ML-DFT-r2SCAN gives Al1 Be1 Mg1 Zr1 (space group F-43m, No. 216) a bulk modulus of 90 GPa.
ML-DFT-r2SCAN predicts that chromium in ruthenium at 600 K has a free energy of segregation to grain boundaries of -0.18 eV.
an ML model of the study of adsorption in HSE06 (starting from r2SCAN's structures) predicts that a (101)-oriented surface of Ag2 Ge1 In1 (space group Pmma, No. 51) has an adsorption energy of CO by HSE06 of -0.14 eV.
ML-r2SCAN+rVV10 gives V(110) on MoC(10−10) (tungsten carbide structure) (remark: this method failed a lab check) a work of separation of 6.28 J/m².
ML-r2SCAN+rVV10 gives a-Sn₀.₄₉Ga₀.₃Zn₀.₁₆Te₀.₀₅Ox (remark: a learned potential made the glass) a density of 6.09 g/cm³.
ML-DFT-HSE06 predicts that interstitial O (Oᵢ) in Ca6 O8 Sn1 (space group Fm-3m, No. 225) (remark: further charges may be stable) has a transition level above valence band (+1/0) of 1.02 eV.
ML-DFT-r2SCAN predicts that LaAuSe2 (space group P21/c) (remark: without LO-TO splitting) has a highest zone-center phonon frequency of 196 cm⁻¹.
ML-DFT-r2SCAN predicts that Ni6 Pd6 Y1 (space group Immm, No. 71) has a plasma frequency of 3.84 eV.
ML-r2SCAN+rVV10 gives the (110) surface of Ba3P2 (space group I-42d) an ionization potential of 2.86 eV.
ML-DFT-r2SCAN predicts that the (Rh_Sc + Sc_Rh) defect complex in Ga4 Rh1 Ru2 Sc1 (space group R-3m, No. 166) (charge: 0) has an energy to exchange two nearby atoms of 1.33 eV.
ML-r2SCAN+rVV10 gives amorphous silicon barium oxynitride (Si₀.₆₂Ba₀.₃₈O₀.₁₉₅N₀.₉₅) (remark: a learned potential made the glass) a density of 4.21 g/cm³.
ML-r2SCAN+D3 gives a-Ge–As–Te (10 at.% Ge, 45 at.% As and 45 at.% Te) (remark: a learned potential made the glass) a predicted gap without tail states of 1.08 eV.